ML-r2SCAN predicts that NbNi<sub>6</sub>Sb in Pmm2, no. 25 has a Poisson ratio of 0.348.

ML-r2SCAN gives Ag4PtGa12 in Im-3m a Poisson ratio of 0.358.

ML-r2SCAN gives SrRuPtSn<sub>2</sub> in P4/nmm, no. 129 a Poisson ratio of 0.352.

ML-r2SCAN predicts that Zr<sub>4</sub>Pd<sub>2</sub>PtAu in R-3m, no. 166 has a Poisson ratio of 0.427.

ML-r2SCAN gives HfMoCr4 in F-43m a Poisson ratio of 0.365.

ML-r2SCAN gives Ru<sub>4</sub>MoS<sub>8</sub> in P6<sub>3</sub>/mmc, no. 194 a Poisson ratio of 0.249.

ML-r2SCAN predicts that Ho<sub>6</sub>Sc<sub>8</sub>Ni<sub>3</sub>Se<sub>7</sub>S<sub>4</sub> in P2/m, no. 10 has a Poisson ratio of 0.253.

ML-r2SCAN predicts that MnCoCuRh in P-1, no. 2 has a Poisson ratio of 0.324.

ML-r²SCAN+U gives MgMn<sub>2</sub>S<sub>2</sub>(VS<sub>4</sub>)<sub>2</sub> in Fddd, no. 70 a Poisson ratio of 0.269.

ML-r2SCAN gives PbRuZn in P-62m a Poisson ratio of 0.354.

ML-r²SCAN+rVV10 predicts that ZnV<sub>2</sub>Te<sub>4</sub> in I4<sub>1</sub>/amd, no. 141 has a Poisson ratio of 0.305.

ML-r2SCAN predicts that Fe<sub>2</sub>Ge<sub>12</sub>Pd<sub>3</sub>Au<sub>3</sub> in Pmc2<sub>1</sub>, no. 26 has a Poisson ratio of 0.320.

ML-r2SCAN gives Yb<sub>2</sub>GaCoSn<sub>8</sub>Ir<sub>2</sub> in P4/mmm, no. 123 a Poisson ratio of 0.311.

ML-r2SCAN gives La<sub>4</sub>Tm<sub>2</sub>C<sub>3</sub>O<sub>3</sub> in C2/c, no. 15 a Poisson ratio of 0.269.

ML-r2SCAN predicts that LaRuRh<sub>2</sub>Al<sub>4</sub> in R-3m, no. 166 has a Poisson ratio of 0.245.

ML-r2SCAN predicts that Y6ZrIr7 in Pm has a Poisson ratio of 0.352.

ML-r²SCAN+rVV10 gives TiCr2As4 in Cmce a Poisson ratio of 0.219.

ML-r2SCAN gives Tl<sub>3</sub>IrIn<sub>4</sub> in P4/mmm, no. 123 a Poisson ratio of 0.381.

ML-r2SCAN gives Nb2SnPt9 in P-62m a Poisson ratio of 0.367.

ML-r2SCAN predicts that Ba<sub>3</sub>Zn<sub>3</sub>Sn<sub>12</sub>Pt<sub>17</sub> in Cmcm, no. 63 has a Poisson ratio of 0.356.

ML-r2SCAN gives Hf<sub>3</sub>Ti<sub>2</sub>Al<sub>3</sub> in P6<sub>3</sub>/mcm, no. 193 a Poisson ratio of 0.235.

ML-r²SCAN+U predicts that PtPbV2O8 in No. 10 has a Poisson ratio of 0.310.

ML-r²SCAN+rVV10 gives ordered MgTe<sub>0.8</sub>Se<sub>0.2</sub> in Immm, no. 71 a Poisson ratio of 0.239.

ML-r2SCAN predicts that Y<sub>4</sub>AuIr<sub>3</sub> in Pmm2, no. 25 has a Poisson ratio of 0.364.